Y8As4S3 (C2/m)
functional: ML-DFT-r2SCAN
room-temperature resistivity: 42.8 μΩ·cm

Zr(0001)/Bi₂Te₃ monolayer
functional: ML-r2SCAN+rVV10
unrelaxed W_sep: 3.52 J/m2

bilayer ZnS2
functional: ML-r2SCAN+rVV10
remark: this method failed a lab check
separation energy per unit area: 0.424 J/m2

(0 0 1) ordered Hf₀.₅Ti₀.₅Ga₄ surface (#129)
functional: ML-DFT-r2SCAN
electron work function: 4.30 eV

(1 0 0) NaLiZn₂Lu₂Si₂O₈F₄ surface (#43)
functional: ML-DFT-r2SCAN
surface energy: 0.97 J/m2

ordered ScAs₀.₅P₀.₅ (#123), As/Sc site exchange, charge: 0
functional: ML-DFT-r2SCAN
energy cost of swapping two nearby atoms: 6.95 eV

CdCo2F6 (P42/mnm), at 300 K
functional: ML-r2SCAN+U
lattice thermal conductivity κ_pure of isotopically pure material: 5.1 W/m-K

interface between Mo₃Si and AlP(110)
functional: ML-DFT-r2SCAN
interfacial energy per unit area (γ_int): 1.63 J/m2

GaAs₁₋ₓSbₓ (x = 0.875)/InₓAl₁₋ₓAs (x = 0.8125) heterostructure, (001) orientation, at the in-plane lattice constant of InP
functional: ML-HSE06 with spin–orbit coupling
remark: this method failed a lab check
conduction-band edge of In₀.₈₁₂₅Al₀.₁₈₇₅As above that of GaAs₀.₁₂₅Sb₀.₈₇₅: -0.68 eV

Ba₂FeF₈ (#8)
functional: ML-DFT-HSE06
clamped-ion dielectric permittivity ε(∞): 2.66

Al₀.₁₈₇₅Ga₀.₈₁₂₅As₀.₂₅P₀.₇₅/GaAs₁₋ₓPₓ (x = 0.6875) heterostructure, (001) orientation, at the in-plane lattice constant of In₀.₁₇₅Ga₀.₈₂₅As
functional: ML-HSE06 with spin–orbit coupling
remark: this method failed a lab check
conduction-band edge of GaAs₀.₃₁₂₅P₀.₆₈₇₅ above that of Al₀.₁₈₇₅Ga₀.₈₁₂₅As₀.₂₅P₀.₇₅: 0.05 eV

PdBi₂/MoSe₂ monolayer
functional: ML-r2SCAN+rVV10
unrelaxed W_sep: 0.36 J/m2

RbClF (P4/mbm)
functional: ML-DFT-r2SCAN
incompressibility: 22.6 GPa

Im-3m Ta(110) on Fm-3m CdO(100)
functional: ML-r2SCAN+rVV10 with HSE06 band edges
remark: this method failed a lab check
Schottky barrier Φn: -1.07 eV

Zn0.5Cd0.5Se/Al0.875Ga0.125Sb on GaAs(001)
functional: ML-HSE06 with spin–orbit coupling
remark: this method failed a lab check
conduction-band edge of Al₀.₈₇₅Ga₀.₁₂₅Sb above that of Zn₀.₅Cd₀.₅Se: 0.42 eV

(1 0 0) C₃₄H₃₀N₂NiO₁₂ surface (#2), from the bulk band edges
functional: ML-r2SCAN+rVV10
ionisation energy: 5.28 eV

Na2Ga2SeS2 (C2/m)
functional: ML-DFT-HSE06
clamped-ion dielectric permittivity ε(∞): 5.07

(101̄0) Sc₃PoS₂ surface (#194)
functional: ML-DFT-r2SCAN
electron work function: 3.38 eV

Sc2CoAs (Amm2), (100) surface
functional: ML-RPBE
E_ads(S) from RPBE: -2.97 eV

AlGa3Ni3O9 (P21)
functional: ML-r2SCAN+U
estimated band gap: 2.81 eV

interface between MoP and In₂AsP(001)
functional: ML-DFT-r2SCAN
interfacial energy per unit area (γ_int): 1.28 J/m2

PrNbC₂ (#38)
functional: ML-DFT-PBEsol
room-temperature resistivity: 55 μΩ·cm

InNi₃Al₉ (#155), neutral V_Al defect, Al-rich
functional: ML-DFT-r2SCAN
formation energy E_f: 1.95 eV

cubic K₂Te(111)/orthorhombic MgNb₂O₆(100) heterointerface
functional: ML-r2SCAN+rVV10 with HSE06 band edges
valence-band edge of K₂Te above that of MgNb₂O₆: 2.79 eV

Ba₉Mg₂Be₂Sn₃Te₁₆ (#14)
functional: ML-r2SCAN+rVV10
estimated band gap: 1.37 eV

B₁₈H₁₂Br₂N₂Pd (#2)
functional: ML-r2SCAN+rVV10
effective hole mass: 8.4 m_e

(1 0 0) AsOCl surface (#19)
functional: ML-r2SCAN+rVV10
surface energy: 0.16 J/m2

HfThPo₁₄O₃₂ (#14), Nb_Th defect
functional: ML-r2SCAN with HSE06 band edges
remark: further charges may be stable
donor level (+/0) above Ev: 2.56 eV

K₆Na₃Sn₄Au₁₄ (#166)
functional: ML-r2SCAN+rVV10
ΔHf: -0.33 eV/atom

K7NaNp4Bi4O24 (P21/c)
functional: ML-DFT-r2SCAN
average electron effective mass: 19.6 m_e

Be₂Ge₅N₈ (#12), Mgᵢ defect, in the growth that favours it most
functional: ML-r2SCAN with HSE06 band edges
remark: further charges may be stable
defect formation enthalpy with the Fermi energy at midgap: 2.72 eV

Ba₂SrC₆O₆N₆ (#148), V_O defect
functional: ML-r2SCAN with HSE06 band edges
remark: further charges may be stable
acceptor level (0/−) above Ev: 5.27 eV